{"formula": "cubic Cu (100)/hexagonal BaAl₂O₄ (0001) interface", "xc": "ML-r²SCAN+rVV10 with HSE06 band edges", "remark": "this method failed a lab check", "ΦBn [eV]": 1.95}
{"formula": "cubic Ag (100)/tetragonal SrAu₂O₄ (101) interface", "xc": "ML-r²SCAN+rVV10 with HSE06 band edges", "remark": "this method failed a lab check", "ΦBn [eV]": 1.37}